A fitted model's guesses for known or invented materials (not simulated directly).

Formula & Space group & Case & Theory & Remark & Result \\
\hline
Pd$_{3}$AgTe$_{6}$ & R3, rhombohedral & neutral Te vacancy defect, Te-rich & ML-r2SCAN & - & defect formation energy 0.93 eV \\
WBaS$_{4}$ & I4$_{1}$/acd, tetragonal & - & ML-r2SCAN and r2SCAN+rVV10 & - & static ε$_{r}$ 7.9 \\
Pt(100) (Fm$\bar{3}$m) grown on V$_{3}$B$_{2}$(100) (P4/mbm) & - & - & ML-r2SCAN+rVV10 & this method failed a lab check & ideal work of separation (W$_{sep}$) 5.97 J m-2 \\
amorphous aluminum lanthanum titanium oxide (La/(Al+La+Ti) = 0.24, Ti/(Al+La+Ti) = 0.06) & - & - & ML-r2SCAN+rVV10 & a learned potential made the glass & per-atom formation energy -3.39 eV atom⁻¹ \\
Zn(0001) on TaC(001) (rock salt structure) & - & - & ML-r2SCAN+rVV10 & this method failed a lab check & separation work 1.32 J m-2 \\
CrP$_{2}$MoO$_{6}$ & R3, rhombohedral & - & ML-r2SCAN+U & - & valence-band hole effective mass 9.4 m0 \\
Ga$_{0.375}$In$_{0.625}$As/Al$_{0.625}$Ga$_{0.375}$As$_{0.4375}$Sb$_{0.5625}$ heterostructure, pseudomorphic on InP(001) & - & - & ML-HSE06 with spin–orbit coupling & this method failed a lab check & hole barrier from In$_{0.625}$Ga$_{0.375}$As into Al$_{0.625}$Ga$_{0.375}$As$_{0.4375}$Sb$_{0.5625}$ -0.17 eV \\
Si(110) with an Er$_{5}$Si$_{3}$ overlayer, with In segregated at the interface & - & - & ML-r2SCAN with HSE06 band edges & this method failed a lab check; 4f levels left out & electron injection barrier 0.38 eV \\